Estimates from a network trained on simulations.

Crystal, Space group, Functional, Atomic volume [Å³/atom]
I6GaSi2, Immm, ML-r²SCAN, 42.2
LaSc2O5, Cc, ML-r2SCAN+rVV10, 12.8
ScW2TaC4, "P2/m, monoclinic", ML-r²SCAN, 10.8
ScSi2, Cmmm, ML-r²SCAN, 17.0
AgVH6, Cmcm, ML-r2SCANh, 8.82
Tl2GeReO6, R3, ML-r2SCAN+rVV10, 14.8
Sc2Pt2O7, "Fd-3m, cubic", ML-HSE06, 10.9
Hf3ZnC2Bi, R3m, ML-r²SCAN, 16.9
Zn15PdSe15, "Pmn2_1, orthorhombic", ML-r2SCANh, 22.4
Si17H19ClN2Ti, "P3, trigonal", ML-r2SCAN+rVV10, 14.9
Sr6AsP2N, "P2_1/c, monoclinic", ML-r2SCAN+rVV10, 29.6
Ag2TeS3, C2/c, ML-r2SCAN+D4, 21.2